Compound  Symmetry  Theory  Spin splitting ΔCB [meV]
triclinic C18H28Br2N2  P-1  ML-r²SCAN+SOC  0.0